Properties predicted by machine learning for possibly hypothetical materials

We ran ML-r2SCAN meta-GGA on a-Si₀.₈₇Zr₀.₁₃OxNy (N/(N+O) = 0.14) (remark: a learned potential made the glass) and found that its ε(0) is 5.55.
We ran ML-r2SCAN meta-GGA on a-Ge₂₄Sb₂₅Se₉Te₄₂ (remark: a learned potential made the glass) and found that its ε(0) is 38.9.
When amorphous P10Ge14Te76 is calculated with ML-r2SCAN meta-GGA (remark: a learned potential made the glass), the ε(0) is 30.2.
When amorphous S76Ta24 oxide is calculated with ML-r2SCAN meta-GGA (remark: a learned potential made the glass), the ε(0) is 8.9.
When a-ZnO-GeO₂-SiO₂ (23 mol% GeO₂ and 11 mol% SiO₂, balance ZnO) is calculated with ML-r2SCAN meta-GGA (remark: a learned potential made the glass), the ε(0) is 10.5.
When a-Ta₂O₅-Al₂O₃-Nb₂O₅ (21 mol% Al₂O₃ and 10 mol% Nb₂O₅, balance Ta₂O₅) is calculated with ML-r2SCAN meta-GGA (remark: a learned potential made the glass), the ε(0) is 15.7.
We ran ML-r2SCAN meta-GGA on a-SiO₂-Y₂O₃-ZrO₂-GeO₂ (20.3 mol% ZrO₂, 19.2 mol% GeO₂ and 13 mol% Y₂O₃, balance SiO₂) (remark: a learned potential made the glass) and found that its ε(0) is 9.9.
We ran ML-r2SCAN meta-GGA on a-SiO₂-BaO-TiO₂ (44 mol% BaO and 10 mol% TiO₂, balance SiO₂) (remark: a learned potential made the glass) and found that its ε(0) is 10.8.